According to ML-DD-RSH-CAM, Nb on Mo's site in HfMo2O8 (C2/m) (remark: further charges may be stable) has an ε(-/0) − Ev of 2.40 eV.
At the ML-r²SCAN with HSE06 band edges level, an oxygen vacancy (V_{O}) in trigonal NpSc₂O₆ (P321, No. 150) (remark: further charges may be stable) shows an ε(-/0) − Ev of 3.16 eV.
At the ML-r²SCAN with HSE06 band edges level, the indium self-interstitial (Inᵢ) in monoclinic In₃ScN₄ (Pm, No. 6) (remark: further charges may be stable) shows an ε(-/0) − Ev of 2.09 eV.
At the ML-HSE06 level, the fluorine self-interstitial (Fᵢ) in tetragonal KSbF₆ (P4₂/mcm, No. 132) (remark: further charges may be stable) shows an ε(-/0) − Ev of 3.20 eV.
According to ML-HSE06, an iron dopant on a titanium site (Fe_{Ti}) in monoclinic TiTlCO₅ (C2/c, No. 15) (remark: further charges may be stable) has an ε(-/0) − Ev of 0.65 eV.
According to ML-HSE06, a magnesium dopant on an aluminum site (Mg_{Al}) in orthorhombic AlZn₂O₂N (Cmc2₁, No. 36) (remark: further charges may be stable) has an ε(-/0) − Ev of 1.13 eV.
At the ML-r²SCAN+rVV10 with HSE06 band edges level, Sb vacancy in SnSb4Se7 (P-3m1) (remark: further charges may be stable) shows an ε(-/0) − Ev of 0.00 eV.
At the ML-r²SCAN with HSE06 band edges level, a tantalum dopant on a tungsten site (Ta_{W}) in monoclinic WScMgNaN₄ (Pc, No. 7) (remark: further charges may be stable) shows an ε(-/0) − Ev of 0.74 eV.
According to ML-HSE06, Mo on Ta's site in RbTaO3 (C2/m) (remark: further charges may be stable) has an ε(-/0) − Ev of 4.09 eV.
According to ML-DD-RSH-CAM, Mg on Ga's site in AgCdGaSe3 (Cm) (remark: further charges may be stable) has an ε(-/0) − Ev of 0.11 eV.
According to ML-HSE06, Na on Ca's site in Sr2CaP2 (Ibam) (remark: further charges may be stable) has an ε(-/0) − Ev of 0.14 eV.
At the ML-r²SCAN with HSE06 band edges level, N on S's site in Mg4Se3S (Cmmm) (remark: further charges may be stable) shows an ε(-/0) − Ev of 0.22 eV.
According to ML-DD-RSH-CAM, an oxygen antisite on the arsenic site (O_{As}) in tetragonal Sr₄SbAsO (I4mm, No. 107) (remark: further charges may be stable) has an ε(-/0) − Ev of 1.96 eV.
According to ML-HSE06, a lithium vacancy (V_{Li}) in orthorhombic Li₆NCl₃ (Ibca, No. 73) (remark: further charges may be stable) has an ε(-/0) − Ev of 1.49 eV.
According to ML-HSE06, a gallium dopant on a germanium site (Ga_{Ge}) in α-Ge₃N₄ (remark: further charges may be stable) has an ε(-/0) − Ev of 0.80 eV.
According to ML-r²SCAN with HSE06 band edges, Mg on Al's site in BaSr2AlO4F (I4/mcm) (remark: further charges may be stable) has an ε(-/0) − Ev of 1.33 eV.
According to ML-r²SCAN with HSE06 band edges, N on O's site in Ba2MgSn2O7 (P-421m) (remark: further charges may be stable) has an ε(-/0) − Ev of 2.26 eV.
At the ML-DD-RSH-CAM level, a nitrogen dopant on an oxygen site (N_{O}) in orthorhombic TaRhSr₄O₈ (Cmmm, No. 65) (remark: further charges may be stable) shows an ε(-/0) − Ev of 1.87 eV.
At the ML-HSE06 level, a hydrogen vacancy (V_{H}) in monoclinic C₄H₅PdN₂ (P2₁/c, No. 14) (remark: further charges may be stable) shows an ε(-/0) − Ev of 2.89 eV.
At the ML-r²SCAN with HSE06 band edges level, a carbon dopant on an oxygen site (C_{O}) in hexagonal Bi₂Si₃O₉ (P6₃/m, No. 176) (remark: further charges may be stable) shows an ε(-/0) − Ev of 2.70 eV.
At the ML-HSE06 level, an indium dopant on an antimony site (In_{Sb}) in cubic Li₃Sb (Fm-3m, No. 225) (remark: further charges may be stable) shows an ε(-/0) − Ev of 0.30 eV.
According to ML-r²SCAN with HSE06 band edges, a silicon dopant on an arsenic site (Si_{As}) in monoclinic Ca₃Ge₂As₄ (P2₁/c, No. 14) (remark: further charges may be stable) has an ε(-/0) − Ev of 0.25 eV.
According to ML-r²SCAN with HSE06 band edges, a calcium antisite on the aluminum site (Ca_{Al}) in monoclinic AlCaF₅ (C2/c, No. 15) (remark: further charges may be stable) has an ε(-/0) − Ev of 2.97 eV.
At the ML-r²SCAN with HSE06 band edges level, a nickel dopant on a hafnium site (Ni_{Hf}) in tetragonal HfO₅C₂ (I-4m2, No. 119) (remark: further charges may be stable) shows an ε(-/0) − Ev of 1.06 eV.